Learned estimates of DFT results for real and hypothetical materials (not simulated directly).

[ML-r2SCAN] crystalline Nb₃TiN₄ gate on amorphous Al₂O₃, with 4.5 O/nm² at the interface (remark: a learned potential made the glass): unrelaxed W_ad = 3.64 J m-2
[ML-r2SCAN] cubic LiLaPd₆B in F4̄3m, #216: modulus of rigidity = 43.5 GPa